Surrogate-model predictions

potassium bromide (110) covered by calcium(001) | ML-r2SCAN+rVV10 (remark: this method failed a lab check: a work of adhesion's change between two substrates) | interfacial work of separation 0.4 J m-2
copper monotelluride (001)/copper(111) interface | ML-r2SCAN+rVV10 | interfacial work of separation 1.1 J m-2
aluminum(111)/nickel(100) interface | ML-r2SCAN+rVV10 | interfacial work of separation 4.7 J m-2
F-43m AlP(110) on I41/a BaWO4(001) | ML-r2SCAN+rVV10 | interfacial work of separation 0.8 J m-2
zinc tungstate (110)/strontium zinc oxide (001) interface | ML-r2SCAN+rVV10 | interfacial work of separation 2.1 J m-2
YLF(101) covered by rhenium(0001) | ML-r2SCAN+rVV10 (remark: this method failed a lab check: a work of adhesion's change between two substrates) | interfacial work of separation 0.5 J m-2
zirconium diboride (0001)/hexagonal copper aluminum oxide (10-10) interface | ML-r2SCAN+rVV10 (remark: this method failed a lab check: work of separation) | interfacial work of separation 2.5 J m-2
4H-type silicon carbide (10−10) covered by magnesium(0001) | ML-r2SCAN+rVV10 (remark: this method failed its lab check) | interfacial work of separation 2.4 J m-2